These calculated values have been blurred a little, so none is exact

Compound; Case; Functional; Remark; Result
wurtzite gallium mononitride; interstitial Li atom neighboring an In-on-Ga substitution; approximate HSE; -; binding energy Eb for (In_Ga-Li_i)^{+} formed from In_Ga^{0} + Li_i^{+} (energy released on pairing) 0.29 eV
cubic diindium trioxide; vacant O site neighboring a Ti-on-In substitution; approximate HSE; -; binding energy Eb for EF = Ev + Eg/2 (energy released on pairing) -0.34 eV
monoclinic gallium sesquioxide; O interstitial neighboring an Al-on-Ga substitution; approximate HSE; the host may rearrange around Al_Ga–O_i(+2); binding energy Eb for (Al_Ga-O_i)^{2+} formed from Al_Ga^{0} + O_i^{+} + h⁺ (energy released on pairing) 0.5 eV
baddeleyite (zirconium(IV) oxide); Ta-on-Zr substitution neighboring a Si-on-Zr substitution; approximate HSE; -; binding energy Eb for EF = Ev + Eg/2 (energy released on pairing) 0.39 eV